Surrogate-model predictions

Task: estimate the ML-predicted HSE06 result for interstitial Co next to interstitial H in wurtzite ZnO (remark: shallow levels aren't counted).
Answer: E_C − ε(+2/0) 0 eV